Estimated by a model fitted to DFT

| Compound | Space group | Case | Theory | Result |
|---|---|---|---|---|
| ferroelectric orthorhombic hafnium oxide | - | Ag_Hf-Ni_Hf associate | ML-DFT-HSE06 | binding energy ((Ag_Hf-Ni_Hf) (q = +1) from Ag_Hf (q = 0) + Ni_Hf (q = +1), positive if bound) 0.78 eV |
| beta-gallium oxide | No. 12 | Cl_O-Mo_Ga associate | ML-predicted DFT-HSE06 | binding energy ((Cl_O-Mo_Ga) (q = +2) from Cl_O (q = +1) + Mo_Ga (q = +1), positive if bound) -0.56 eV |
| diamond cubic silicon | No. 227 | Ga_Si-Pd_Si associate | ML-estimated DFT-HSE06 | binding energy ((Ga_Si-Pd_Si) (q = +1) from Ga_Si (q = -1) + Pd_Si (q = +2), positive if bound) 1.2 eV |
| β-Si3N4 | P63/m | B on Si's site next to Sn on Si's site | ML-predicted DFT-HSE06 | binding energy (Fermi level at the conduction band minimum, positive if bound) -0.59 eV |
| wurtzite AlN | P63mc | Be on Al's site next to interstitial Co | ML-DFT-HSE06 | binding energy ((Be_Al-Co_i) (q = -1) from Be_Al (q = -1) + Co_i (q = 0), positive if bound) 0.58 eV |
| alpha-quartz SiO2 | P3221 | Zn on Si's site next to interstitial Li | ML-DFT-HSE06 | binding energy ((Zn_Si-Li_i) (q = -1) from Zn_Si (q = -2) + Li_i (q = +1), positive if bound) 2.82 eV |
| 4H-SiC | P63mc | Hf on Si's site next to P on Si's site | ML-predicted DFT-HSE06 | binding energy (Fermi level at the conduction band minimum, positive if bound) 0.05 eV |
| corundum (alumina) | - | Ba_Al-Sc_Al associate | ML-DFT-HSE06 | binding energy ((Ba_Al-Sc_Al) (q = +2) from Ba_Al (q = +2) + Sc_Al (q = 0), positive if bound) 0.42 eV |
| monoclinic zirconia | No. 14 | Ca_Zr-Cu_i associate | estimated DFT-HSE06 | binding energy (Fermi level at the conduction band minimum, positive if bound) 0.09 eV |